Neural-network predictions (not first-principles results).

Within ML-r²SCAN, the crystalline W3Ru/ZrO2 interface (remark: a learned potential made the glass; this method failed a lab check) is found to have an effective work function of 4.12 eV. the Zr3Be/HfSiO4 interface was studied in ML-r²SCAN (remark: a learned potential made the glass; this method failed a lab check), where its effective work function equals 3.89 eV. Within ML-r²SCAN, the SrTc/HfO2 interface (remark: a learned potential made the glass; this method failed a lab check) is found to have an effective work function of 3.26 eV. Within ML-r²SCAN, crystalline VC on amorphous ZrO2 with 7 O/nm² between them (remark: a learned potential made the glass; this method failed a lab check) is found to have an effective work function of 4.18 eV. the crystalline Rh3Ti/HfO2 interface was studied in ML-r²SCAN (remark: a learned potential made the glass; this method failed a lab check), where its effective work function equals 4.46 eV. the AlSi3/SiO2 interface was studied in ML-r²SCAN (remark: a learned potential made the glass; this method failed a lab check), where its effective work function equals 3.96 eV. Within ML-r²SCAN, the crystalline NiRh/HfSiO4 interface, with 4.5 interfacial O atoms per nm² (remark: a learned potential made the glass; this method failed a lab check) is found to have an effective work function of 5.71 eV. Within ML-r²SCAN, the crystalline Ag3Cu/ZrO2 interface (remark: a learned potential made the glass; this method failed a lab check) is found to have an effective work function of 4.16 eV.